Q: What does ML-r²SCAN+rVV10 give for AgCaS3Y [P2_1/m, #11]?
A: The slope of Eg versus pressure is -41 meV/GPa.

Q: What does ML-r²SCAN+rVV10 give for Bi2STe2 [R-3m, #166]?
A: The slope of Eg versus pressure is -154 meV/GPa.

Task: estimate the ML-DFT-r2SCAN result for AgAlOS [P2_1/c, #14].
Answer: slope of Eg versus pressure 36 meV/GPa

Task: estimate the ML-r²SCAN+rVV10 result for GeInLiTe4 [I-4, #82].
Answer: slope of Eg versus pressure -134 meV/GPa

Q: What does ML-r²SCAN+rVV10 give for As4Nd3Te12Tm9 [P1, #1] (remark: 4f levels left out)?
A: The slope of Eg versus pressure is -57 meV/GPa.

Q: What does ML-DFT-r2SCAN give for BeCoO5Sm2 [P2_1/c, #14] (remark: 4f levels left out)?
A: The slope of Eg versus pressure is -13 meV/GPa.

Q: What does ML-r²SCAN+rVV10 give for ordered MgSe0.5S0.5 [R3m, #160]?
A: The slope of Eg versus pressure is 81 meV/GPa.

Task: estimate the ML-r²SCAN+rVV10 result for C10H18F2Na2 [P-1].
Answer: slope of Eg versus pressure 85 meV/GPa

Task: estimate the ML-r²SCAN+rVV10 result for AlH8N4Na [P2_1/c, #14].
Answer: slope of Eg versus pressure 161 meV/GPa

Task: estimate the ML-DFT-r2SCAN result for MgNb2F6 [C2/c].
Answer: slope of Eg versus pressure 9 meV/GPa

Task: estimate the ML-DFT-r2SCAN result for AsMgP [C2, #5].
Answer: slope of Eg versus pressure -3 meV/GPa

Q: What does ML-r²SCAN+rVV10 give for rubidium sulphide [P6_3/mmc, #194]?
A: The slope of Eg versus pressure is 148 meV/GPa.

Q: What does ML-r²SCAN+rVV10 give for BaLaAgSeS2 [P-1]?
A: The slope of Eg versus pressure is -23 meV/GPa.

Task: estimate the ML-DFT-r2SCAN result for LiMg2ReO6 [Fm-3m].
Answer: slope of Eg versus pressure 6 meV/GPa

Q: What does ML-r²SCAN+rVV10 give for AlNaS3 [P2_1/c, #14]?
A: The slope of Eg versus pressure is -8 meV/GPa.

Q: What does ML-r²SCAN+U give for Sn8Mn3O11 [R-3m]?
A: The slope of Eg versus pressure is -88 meV/GPa.

Q: What does ML-DFT-r2SCAN give for Ba2O12RaS3 [P-1, #2]?
A: The slope of Eg versus pressure is 110 meV/GPa.

Q: What does ML-DFT-r2SCAN give for Ca2Gd3O19RuSi5 [P6_3/m, #176]?
A: The slope of Eg versus pressure is 7 meV/GPa.

Task: estimate the ML-r²SCAN+rVV10 result for H20N16NiO10 [P-1, #2].
Answer: slope of Eg versus pressure -68 meV/GPa

Q: What does ML-r²SCAN+rVV10 give for C22H42Si2 [P-1, #2]?
A: The slope of Eg versus pressure is -48 meV/GPa.

Q: What does ML-DFT-r2SCAN give for gallium tantalate [C2/c, #15]?
A: The slope of Eg versus pressure is 13 meV/GPa.

Q: What does ML-r²SCAN+rVV10 give for LiHf(NH2)3 [P21/c]?
A: The slope of Eg versus pressure is -4 meV/GPa.

Q: What does ML-r²SCAN+U give for Al4Ba2O18Sr4Zr3 [R3, #146]?
A: The slope of Eg versus pressure is 18 meV/GPa.

Q: What does ML-r²SCAN+U give for CoNbO4 [P2/c, #13]?
A: The slope of Eg versus pressure is 4 meV/GPa.